Output of a DFT surrogate:

| compound | space group | case | theory | WF [eV] |
|---|---|---|---|---|
| (211)-oriented NSc3Si surface | No. 127 | - | ML-r²SCAN | 2.97 |
| (0001)-oriented NbS2Ti surface | No. 166 | - | ML-r²SCAN | 5.03 |
| (0001)-oriented CInSc2 surface | No. 166 | - | ML-r²SCAN | 4.16 |
| OPt | Cmcm | (010) surface | ML-GGA-PBEsol | 6.09 |
| (101)-oriented ReSTl3 surface | No. 12 | - | ML-r²SCAN | 3.53 |
| (130)-oriented IrNi3Ti6ZnZr7 surface | No. 71 | - | ML-r²SCAN | 3.66 |
| (20-21)-oriented GeTaTi surface | No. 189 | - | ML-r²SCAN | 4.16 |
| (114)-oriented CuNi3Pd4 surface | No. 139 | - | ML-r²SCAN | 4.81 |
| Fe4SnSe5 | I4/m | (110) surface | ML-r²SCAN+rVV10 | 4.61 |
| (10-18)-oriented N3TaTi2 surface | No. 194 | - | ML-r²SCAN | 3.59 |
| (131)-oriented Co2Ga3Y surface | No. 63 | - | ML-r²SCAN | 4.09 |
| TiFeCo2 | Fm-3m | (110) surface | ML-r²SCAN | 4.52 |